1. In1 Nb1 O7 W1 (space group P-3, #147): ML-r²SCANh estimated energy band gap 4.27 eV
2. YMnCuW2O10 (space group Pnma): ML-r²SCANh estimated energy band gap 1.82 eV
3. Ga2 Si1 Ti3 V3 (space group P-62m, #189): ML-r2SCAN meta-GGA estimated energy band gap 0.00 eV
4. Cu3 Ge1 Rh4 (space group I4/mmm, #139): ML-r2SCAN meta-GGA estimated energy band gap 0.00 eV
5. Bi7 Lu1 O72 V24 (space group C2, #5): ML-r2SCAN meta-GGA estimated energy band gap 2.80 eV
6. Ca2Al4Rh4CN (space group P31m): ML-r2SCAN meta-GGA estimated energy band gap 0.00 eV
7. Ba3 Bi1 Sr1 (space group C2/m, #12): ML-r2SCAN meta-GGA estimated energy band gap 0.00 eV
8. N15 Na1 Zr16 (space group Im-3m, #229): ML-DFT (PBEsol) estimated energy band gap 0.00 eV
9. K2 N4 O11 (space group P1, #1): ML-DFT (PBEsol) estimated energy band gap 2.64 eV
10. C2 Sb2 Ta3 (space group R-3m, #166): ML-r2SCAN meta-GGA estimated energy band gap 0.00 eV
11. Ge1 Se2 Sr1 (space group R-3m, #166): ML-r2SCAN meta-GGA estimated energy band gap 1.72 eV
12. Mn8VCo7Ge16 (space group I4mm): ML-r2SCAN meta-GGA estimated energy band gap 0.00 eV